Compound & Space group & Case & Functional & Remark & Result \\
\hline
Au3Ru on amorphous HfSiO4 & - & - & ML-r2SCAN meta-GGA & a learned potential made the glass; this method failed a lab check & effective work function of the metal on the dielectric 5.05 eV \\
Fe$_{2}$SBr$_{2}$ & Fmm2 & (010) surface & ML-r2SCAN+D4 & - & IP 5.33 eV \\
TaLaO$_{4}$ & P2/c & (10$\bar{1}$) surface & an ML model of the study of adsorption in HSE06 (starting from r2SCAN's structures) & - & OH adsorption energy (HSE06) 2.09 eV \\
V$_{2}$CAs$_{2}$ & R$\bar{3}$m & interstitial C diffusion, path: the easiest & ML-r2SCAN on a learned potential's paths & - & migration energy 0.86 eV \\
Zn$_{3}$BeTi$_{4}$O$_{12}$ & P4$_{1}$22 & - & ML-HSE06 hybrid DFT & - & predicted band gap 4.29 eV \\
TaC(110) (rock salt structure) covered by Ta(110) & - & - & ML-r2SCAN+rVV10 & this method failed a lab check & separation work 5.34 J m-2 \\
amorphous Ge27Zr9Sn11Te53 & - & - & ML-r2SCAN+rVV10 & a learned potential made the glass & gravimetric density 5.63 g/cm3 \\
Si$_{0.7}$Ba$_{0.3}$O$_{1.02}$N$_{0.46}$ glass & - & - & ML-r2SCAN+rVV10 & a learned potential made the glass & formation energy E$_{f}$ -2.49 eV per atom \\